Surrogate-model predictions

cubic PdCu₃(111)/zinc-blende AlSb(100) stack; ML-r²SCAN+rVV10 (remark: this method failed a lab check: work of separation); work of separation 1.96 J/m²
CuAu(101) on TaN(001) (rock salt structure); ML-r²SCAN+rVV10 (remark: this method has passed no lab check, and failed one on pairs that react); work of separation 2.21 J/m²
cubic Nb₃Sn(111)/rhombohedral Ti₂O₃(0001) stack; ML-r²SCAN+rVV10; work of separation 2.58 J/m²
L12 NbIr₃(111)/tetragonal Sr₃Ti₂O₇(001) stack; ML-r²SCAN+rVV10 (remark: this method failed a lab check: work of separation); work of separation 1.3 J/m²
orthorhombic PtGe₂(110)/monoclinic Pt₅Se₄(001) stack; ML-r²SCAN+rVV10; work of separation 1.39 J/m²
Pm-3m SrHg(110) on P63/mmc Zn(0001); ML-r²SCAN+rVV10; work of separation 1.41 J/m²
TiSi₂(111) (Fddd)/fcc Ni(100) stack; ML-r²SCAN+rVV10; work of separation 4.49 J/m²
Pnnm PtGe2(110) on Fm-3m Th(110); ML-r²SCAN+rVV10; work of separation 3.18 J/m²
orthorhombic BaZnOS(001)/cubic CsBr(110) stack; ML-r²SCAN+rVV10; work of separation 0.28 J/m²
rock-salt NdSb(100)/tetragonal CaO₂(001) stack; ML-r²SCAN+rVV10 (remark: this method failed a lab check: work of separation); work of separation 3.9 J/m²
rhombohedral LaAlO₃(101̄4)/perovskite YCrO₃(100) stack; ML-r²SCAN+rVV10; work of separation 3.53 J/m²
P63/mmc Be(0001) on F-43m CdTe(111)B; ML-r²SCAN+rVV10 (remark: this method failed a lab check: work of separation); work of separation 0.56 J/m²
cubic CoSi(100)/orthorhombic Ca₂Sn(100) stack; ML-r²SCAN+rVV10 (remark: this method failed a lab check: work of separation); work of separation 1.71 J/m²
Fe(110)/Li₂O(111) stack; ML-r²SCAN+rVV10 (remark: this method failed a lab check: a work of adhesion's change between two substrates); work of separation 0.77 J/m²
hexagonal Pt₂B(0001)/hexagonal WN(101̄2) stack; ML-r²SCAN+rVV10; work of separation 4.38 J/m²
P4/mmm FePt(100) on I41md NbAs(001); ML-r²SCAN+rVV10; work of separation 4.48 J/m²
bcc V(110)/monoclinic HgCdO₂(111̄) stack; ML-r²SCAN+rVV10 (remark: this method failed a lab check: work of separation); work of separation 4.06 J/m²
P4/mmm TaRu(101) on P-6m2 WC(10-10); ML-r²SCAN+rVV10; work of separation 5.19 J/m²
cubic Fe(110)/tetragonal W₅Si₃(110) stack; ML-r²SCAN+rVV10; work of separation 4.67 J/m²
orthorhombic ZrPtGe(101)/α-Ti₃SiC₂(0001) stack; ML-r²SCAN+rVV10; work of separation 4.27 J/m²
tetragonal HfH₂(101)/orthorhombic CaTi₂O₄(001) stack; ML-r²SCAN+rVV10; work of separation 1.89 J/m²
P63/mmc Er(0001) on Fm-3m KF(100); ML-r²SCAN+rVV10 (remark: this method failed a lab check: work of separation); work of separation 0.4 J/m²
hexagonal V₂AlC(0001)/hexagonal LaSeF(0001) stack; ML-r²SCAN+rVV10 (remark: this method failed a lab check: work of separation); work of separation 1.27 J/m²
Pnma CaZrO3(010) on F-43m AlAs(100); ML-r²SCAN+rVV10; work of separation 1.84 J/m²